Approximate values from a learned model for possibly hypothetical materials (not simulated directly).

* Ca3La2UP6 [C2/m]: ML-r2SCAN (remark: without LO-TO splitting) top optical phonon 308 cm-1
* Ca2Cu17 [R-3m], neutral Ca vacancy, Ca-rich: ML-r2SCAN defect formation energy 2.9 eV
* BaYCuCoO5 [P4/nmm]: ML-HSE06, on the structure from r²SCAN+U electronic permittivity 5.0
* LaGaO3/SrZrO3 interface on SrTiO3(001): an ML model of a dielectric-dependent hybrid with spin–orbit coupling (remark: this method failed a lab check) electron barrier from the first layer into the second -0.2 eV
* Y3ScMg2(100) [P4/mmm]: ML-r2SCAN surface energy 1.1 J/m2
* MnSn4O5 [Cccm]: ML-r²SCAN+U shear modulus 19 GPa
* LiTaF6 [R-3]: ML-r²SCAN+D4 energy of formation -3.5 eV/atom
* MgScGaTiO6 [P-1]: ML-r2SCAN electronic permittivity by r2SCAN 4.2
* BaB2N4·2H2O [Pnma]: ML-r²SCAN+rVV10 hole mass 3.0 m_e
* Pd(001)/NiGe(111): ML-r²SCAN+rVV10 (remark: this method failed a lab check) work of separation 3.5 J/m²
* Mg24Ga15AsN32 [P1]: ML-r²SCANh estimated band gap 2.3 eV
* VGe2/CdSe(0001): ML-r²SCAN with HSE06 band edges (remark: this method failed a lab check) electron barrier -0.2 eV
* YGa2 [Cmmm], (010) surface: ML-RPBE adsorption energy of OH by RPBE -1.2 eV
* CuSc3O5 [P6_3/mmc]: ML-G0W0 with spin-orbit coupling estimated band gap 3.4 eV
* Ru(0001) on ZnO(10−10) (wurtzite structure): ML-r²SCAN+rVV10 with HSE06 band edges electron barrier 0.3 eV
* Be2Te3O8 [C2/c]: ML-r2SCAN energy of formation -1.6 eV/atom